ML-r2SCAN with HSE06's shift predicts that amorphous Ni59Nb41 oxide (remark: a learned potential made the glass; this method failed a lab check) has a predicted Tauc gap energy E_T of 4.04 eV.

ML-HSE06 predicts that Ce6MoO12 (R-3) has a predicted energy gap of 0.17 eV.

ML-r2SCAN+rVV10 on a learned potential's paths gives Cl vacancy migration in Cl (Fm-3m) (path: the easiest) an E_m of 0.58 eV.

ML-HSE06+SOC gives the In0.0625Ga0.9375As–Al0.1875Ga0.8125P heterointerface, coherently strained to (001)-oriented GaAs (remark: this method failed a lab check) a conduction band offset of Al0.1875Ga0.8125P with respect to In0.0625Ga0.9375As of 0.08 eV.